Estimates, from a fitted model

For each compound: ML-estimated highest zone-centre phonon frequency [THz]; ML-estimated bulk modulus [GPa]; ML-estimated volume per atom [Å³]; ML-estimated hardness H [GPa]; ML-estimated Debye temperature [K]
RbTa(SiS<sub>3</sub>)<sub>3</sub>, 19.2, 21, 24.7, 2.31, 232
Cu<sub>3</sub>O (copper oxide), 15.9, 110, 12.55, 2.92, 293
NaAlC<sub>2</sub>N<sub>2</sub>, 63.0, 36, 15.19, 3.39, 369
CsNiH<sub>3</sub> (cesium nickel hydride), 46.4, 19, 15.81, 1.89, 188
MgCo<sub>2</sub>Se<sub>4</sub> (magnesium cobalt selenide), 9.01, 78, 19.25, 3.31, 278
SiSnO3, 27.2, 27, 14.83, 8.4, 361
BaTa<sub>2</sub>Dy<sub>2</sub>O<sub>9</sub> (barium tantalum dysprosium oxide), 26.0, 130, 13.85, 8.3, 391
K<sub>2</sub>MgSi<sub>3</sub>Se<sub>8</sub> (space group #19), 15.0, 21, 27.5, 1.92, 191
Zn(YSe<sub>2</sub>)<sub>2</sub>, 7.34, 62, 26.5, 2.84, 239
F<sub>2</sub>, 33.2, 4.0, 15.15, 0.52, 157
CsCr<sub>4</sub>O<sub>8</sub> (cesium chromium oxide), 21.1, 140, 11.69, 10.4, 484
Ba<sub>6</sub>Co<sub>5</sub>S<sub>15</sub> (barium cobalt sulfide), 12.2, 49, 23.2, 3.02, 261
AgLaO<sub>2</sub> (silver lanthanum oxide), 17.2, 90, 19.25, 3.76, 250
BaC<sub>2</sub>SeN<sub>2</sub>, 66.5, 20, 22.2, 1.91, 170
Y<sub>2</sub>Ga<sub>4</sub>O<sub>9</sub> (yttrium gallium oxide), 22.9, 180, 11.46, 14.6, 579
Rb2NiCl4 (space group P4/mmm), 10.3, 15, 29.8, 0.80, 177
Rb4W2OF10, 22.7, 29, 17.51, 2.60, 216
Y<sub>5</sub>Hg<sub>2</sub>P<sub>2</sub>S, 10.1, 80, 23.1, 4.32, 266
OGe, 17.1, 40, 15.04, 3.52, 380
PdS<sub>1.84</sub>Se<sub>0.16</sub>, 13.8, 40, 19.41, 2.91, 241
K<sub>2</sub>MnGeS<sub>4</sub>, 12.6, 27, 25.8, 1.55, 236
C<sub>4</sub>S<sub>7</sub>, 47.5, 6.3, 23.7, 1.11, 154
Mg<sub>0.06</sub>Sn<sub>0.4</sub>Te<sub>0.9</sub>Pb<sub>0.54</sub>Se<sub>0.1</sub>, 2.41, 40, 32.0, 0.50, 179
Li<sub>2</sub>TlC<sub>6</sub>N<sub>3</sub>O<sub>7</sub>, 58.7, 24, 13.18, 2.52, 282
Co<sub>3</sub>SbSI<sub>10</sub>, 9.80, 15, 35.4, 1.15, 118
EuNiPO, 14.9, 90, 15.93, 5.5, 284
C16H8Cl2N2B2, 106, 12, 11.86, 2.57, 274
Er<sub>2</sub>CaGe<sub>4</sub>Se<sub>12</sub> (space group #2), 9.17, 39, 25.7, 2.50, 208
Er<sub>3</sub>I<sub>8</sub> (erbium iodide), 5.02, 15, 41.4, 0.81, 115
Nb<sub>1.8</sub>V<sub>0.2</sub>TeS<sub>6</sub>, 14.3, 34, 22.5, 2.15, 235
Pr2Tl3B3O9, 37.6, 64, 15.15, 4.05, 252
CdHg<sub>4</sub>Se<sub>2</sub>BrCl<sub>5</sub>, 9.30, 25, 27.9, 0.493, 130